Sr2U2TiCu4O11 (P-3m1)
functional: ML-r²SCAN+U
estimated energy gap: 1.14 eV